| Compound | Theory | Remark | Schottky barrier to the conduction band [eV] |
|---|---|---|---|
| SnO$_2$(100) contacted by Yb$_3$Si$_5$(10$\bar{1}$0) | ML-r2SCAN+rVV10 with HSE06 band edges | this method failed a lab check | -0.54 |
| TlInTe$_2$(100) contacted by TiAl(101) | ML-r2SCAN+rVV10 with HSE06 band edges | this method failed a lab check | 0.03 |
| P41212 Ti5Si4(001) on F-43m GaN(110) | ML-r2SCAN+rVV10 with HSE06 band edges | this method failed a lab check | 0.77 |
| In$_2$Ge$_2$O$_7$(010) contacted by SrPd$_5$(10$\bar{1}$0) | ML-r2SCAN+rVV10 with HSE06 band edges | this method failed a lab check | 0.32 |
| Ag$_3$AsSe$_3$(11$\bar{2}$0) contacted by Os(10$\bar{1}$0) | ML-r2SCAN+rVV10 with HSE06 band edges | this method failed a lab check | 1.09 |
| Pm-3m LuMg(110) on P63/mmc SrIn2P2(0001) | ML-r2SCAN+rVV10 with HSE06 band edges | this method failed a lab check | 0.82 |
| MgF$_2$(110) contacted by Ag(111) | ML-r2SCAN+rVV10 with HSE06 band edges | this method failed a lab check | 2.60 |
| Fm-3m Cu(111) on Pnma Cd2GeAs4(101), fit 3 | ML-r2SCAN+rVV10 with HSE06 band edges | this method failed a lab check | 0.53 |